Estimated by a model fitted to DFT

With estimated r²SCAN+rVV10, we obtain for Cu(100)/Fe2B(001) a W_sep of 4.28 J m⁻².

With estimated r²SCAN+rVV10, we obtain for P63/mmc Re(10-10) on I4/mmm TiGa3(001) a W_sep of 4.44 J m⁻².

With estimated r²SCAN+rVV10, we obtain for NiAl(110) on top of AlN(11−20) (remark: this method failed its lab check) a W_sep of 1.72 J m⁻².

With estimated r²SCAN+rVV10, we obtain for ErSb(100)/Cr3C2(001) a W_sep of 2.45 J m⁻².

Calculations on Cd(0001)/Nb3B2(100) with estimated r²SCAN+rVV10 yield a W_sep of 2.31 J m⁻².

Calculations on BaI2(101)/MgPdF6(01-12) with estimated r²SCAN+rVV10 yield a W_sep of 0.71 J m⁻².

With estimated r²SCAN+rVV10, we obtain for Zr2N2S(0001)/Pb3O4(110) a W_sep of 0.77 J m⁻².

With estimated r²SCAN+rVV10, we obtain for fcc Co(111)/YbIn(110) a W_sep of 2.7 J m⁻².

Calculations on Ta2Te3(20-1)/WP2(010) with estimated r²SCAN+rVV10 yield a W_sep of 0.33 J m⁻².

Calculations on NbC(100)/CuScO2(10-10) with estimated r²SCAN+rVV10 (remark: this method failed a lab check: work of separation) yield a W_sep of 1.27 J m⁻².

With estimated r²SCAN+rVV10, we obtain for Fm-3m CaS(100) on P-3m1 La2O2S(01-11) a W_sep of 0.96 J m⁻².

Calculations on AgMg(110) on top of HfSiO4(101) with estimated r²SCAN+rVV10 (remark: this method failed a lab check: a work of adhesion's change between two substrates) yield a W_sep of 1.42 J m⁻².

Calculations on Pm-3m YAg(100) on Pm-3m Ni3Ge(110) with estimated r²SCAN+rVV10 yield a W_sep of 3.93 J m⁻².

With estimated r²SCAN+rVV10, we obtain for Al3Sc(111) on BaO-ended BaZrO3(001) (cubic perovskite structure) (remark: this method failed a lab check: a work of adhesion's change between two substrates) a W_sep of 0.84 J m⁻².

With estimated r²SCAN+rVV10, we obtain for F-43m BeTe(100) on Fm-3m Rb2O(111) a W_sep of 0.52 J m⁻².

Calculations on PdSb2(100)/CaCl2(100) with estimated r²SCAN+rVV10 (remark: this method failed a lab check: work of separation) yield a W_sep of 0.31 J m⁻².